Values estimated by a neural network for real and hypothetical materials (not calculations).

Al(001)/KBr(001) by ML-r2SCAN+rVV10 (remark: this method failed a lab check) => separation work 0.25 J m⁻²
cubic Ca(100)/cubic ZnSe(111)A interface by ML-r2SCAN+rVV10 with HSE06 band edges (remark: this method failed a lab check) => electron injection barrier 0.41 eV